According to ML-r2SCAN+rVV10, BaSnO3 (100) covered by KYS2 (0001), lattice match 2 (remark: this method failed a lab check) has a work of interfacial separation of 0.62 J/m^2. According to ML-r2SCAN, melt-quenched amorphous (Ta2O5)0.274(HfO2)0.433(ZrO2)0.229(GeO2)0.064 (remark: a learned potential made the glass) has a total dielectric constant (electronic + ionic) of 18.6. According to ML-HSE06 with spin–orbit coupling, the junction between GaAs1−xSbx (x = 0.9375) and In0.8125Ga0.1875As0.375P0.625, strained to InP (001) (remark: this method failed a lab check) has a valence band offset (GaAs0.0625Sb0.9375 relative to In0.8125Ga0.1875As0.375P0.625) of 1.02 eV. At the ML-r2SCAN+rVV10 level, an Os (0001) coating on Al-terminated Ti2AlN (0001) (remark: this method failed a lab check) shows a work of separation (WoS) of 4.78 J/m^2. According to ML-r2SCAN, a neutral missing oxygen atom in LaHfSbO6 [Pna21, #33] (O-rich) has a ΔEf of 4.00 eV. According to ML-HSE06, the Ba2SrCaS4 (111) surface [P1, #1] (from the bulk band edges) has an E_vac − E_VBM of 4.94 eV. According to ML-r2SCAN with HSE06 band edges, scandium replacing copper in CaCu2O4 [I41/a, #88] (remark: further charges may be stable) has a (+/0) thermodynamic transition level above the valence band edge of 0.87 eV. At the ML-r2SCAN level, NiTe2SbO8 [P1, #1] shows an ion-clamped dielectric constant of 4.93. According to ML-r2SCAN, the MoRh3/Ga2AsSb (110) interface has an interfacial energy per unit area (γ_int) of 0.40 J/m^2. At the ML-r2SCAN level, amorphous N68La25Fe7 (remark: a learned potential made the glass) shows a gravimetric density of 5.82 g/cm^3. According to ML-r2SCAN with HSE06's shift, amorphous Co54Bi46 oxide (remark: a learned potential made the glass; this method failed a lab check) has a predicted Eg (Tauc) of 3.33 eV. At the ML-r2SCAN level, the Gd2Fe4Co13 (10-11) surface [R3m, #160] shows an adsorption energy of NH3 calculated with the r²SCAN functional of -0.95 eV. At the ML-r2SCAN+rVV10 level, the Na32Zn3Cd3Te16 (10-11) surface [P-31m, #162] shows an E_vac − E_VBM of 3.22 eV. According to an ML model of a dielectric-dependent hybrid with spin–orbit coupling, the junction between BiAlO3 and LaxY1−xAlO3 (x = 0.5), strained to LaAlO3 (001) (remark: this method failed a lab check) has a conduction band offset (La0.5Y0.5AlO3 relative to BiAlO3) of 2.65 eV. According to ML-HSE06, Al on Sn's site in BeSnP2 [I-42d] (remark: further charges may be stable) has a (0/−) thermodynamic transition level above the valence band edge of 0.03 eV. According to ML-r2SCAN+U, Li3FeGaO5 [P-1, #2] has an effective mass of electrons of 4.3 m_0.